Estimated by a model fitted to DFT

| Crystal | Symmetry | System | Theory | Result |
|---|---|---|---|---|
| diamond cubic Si | Fd-3m | Te on Si's site next to interstitial vanadium (V, which isn't a vacancy) | ML-estimated DFT-HSE06 | E_b (energy released on pairing) for (Te_Si-vanadium_i) (q = +2) formed from Te_Si (q = +1) + vanadium_i (q = +1) 0.34 eV |
| 2H-molybdenum disulphide | - | Hf incorporated on the Mo sublattice next to Re incorporated on the Mo sublattice | surrogate DFT-HSE06 | E_b (energy released on pairing) for Fermi level at the conduction band minimum 0.46 eV |
| cubic diamond (carbon) | - | substitutional Pt next to substitutional Te | ML-DFT-HSE06 | E_b (energy released on pairing) for Fermi level in the middle of the gap 3.92 eV |
| 4H-silicon carbide | P6_3mc | Pd incorporated on the C sublattice next to a Mn interstitial | surrogate DFT-HSE06 | E_b (energy released on pairing) for (Pd_C-Mn_i) (q = +3) formed from Pd_C (q = +1) + Mn_i (q = +2) 0.53 eV |